Machine-learning estimates, not calculations

Q: What does ML-r2SCAN+rVV10 give for hexagonal WN (10-10) on top of cubic LuMg (100)?
A: The work of separation per unit area is 3.46 J m⁻².